compound	space group	functional	remark	result
Pt(001) on YF3(001)	-	ML-r2SCAN+rVV10	this method failed a lab check	work of separation 0.71 J/m²
Ce(001) on AlF3(01−12)	-	ML-r2SCAN+rVV10 with HSE06 band edges	-	electron barrier 2.24 eV
triclinic PdSi3N2	P1, #1	ML-DFT (r2SCAN)	-	shear modulus 103 GPa
CrO	Pmmn	ML-r2SCAN, quasi-harmonic to first order	-	mean linear thermal expansion at 300 K by r2SCAN 6.1 10⁻⁶/K